# Values estimated by a neural network for materials that may not exist

lanthanum gallate (100) with a copper (001) overlayer was studied in ML-r2SCAN+rVV10 with HSE06 band edges, where its electron Schottky barrier equals 1.97 eV.

baddeleyite-type zirconia (−111) with an aluminum (111) overlayer was studied in ML-r2SCAN+rVV10 with HSE06 band edges, where its electron Schottky barrier equals 1.10 eV.

Within ML-r2SCAN+rVV10 with HSE06 band edges, beryllium oxide (10−10) with a silver (001) overlayer is found to have an electron Schottky barrier of 5.08 eV.

magnesium gallate (001) with a CuZn (110) overlayer was studied in ML-r2SCAN+rVV10 with HSE06 band edges, where its electron Schottky barrier equals 1.69 eV.

Within ML-r2SCAN+rVV10 with HSE06 band edges, RuAl(110) on In2O3(0001) (corundum structure) is found to have an electron Schottky barrier of -0.53 eV.

Sb(0001) on Li2SiO3(100) (lithium metasilicate structure) was studied in ML-r2SCAN+rVV10 with HSE06 band edges, where its electron Schottky barrier equals 4.39 eV.

Ti(0001) on CaCO3(10−14) (calcite structure) was studied in ML-r2SCAN+rVV10 with HSE06 band edges, where its electron Schottky barrier equals 2.30 eV.

zinc fluoride (110) with a gold (111) overlayer was studied in ML-r2SCAN+rVV10 with HSE06 band edges, where its electron Schottky barrier equals 1.50 eV.